Machine-learning estimates, not calculations

formula	theory	remark	work of separation [J/m²]
ZrB₁₂(100) (Fm3̄m)/Co(111) (Fm3̄m) interface	ML-r²SCAN+rVV10	-	4.46
Pm-3m Ni3Si(100) on R-3m HgIn(11-20)	ML-r²SCAN+rVV10	-	2.78
CuZn(110) on N-terminated δ-MoN-type MoN(112̄0)	ML-r²SCAN+rVV10	this method has passed no lab check, and failed one on pairs that react	1.26
Au(100) (Fm3̄m)/K₂S(110) (Fm3̄m) interface	ML-r²SCAN+rVV10	this method failed a lab check: work of separation	0.83
BaNiF₆(101̄0) (R3̄m)/AgTcO₄(112) (I4₁/a) interface	ML-r²SCAN+rVV10	-	0.52
Rh(100) (Fm3̄m)/RuB₂(110) (Pmmn) interface	ML-r²SCAN+rVV10	-	4.97
Sr₂PdO₃(101) (Immm)/BaGeF₆(011̄2) (R3̄m) interface	ML-r²SCAN+rVV10	-	0.66
Ba₂ZnSb₂(010) (Ibam)/HfO₂(010) (Pbca) interface	ML-r²SCAN+rVV10	-	1.11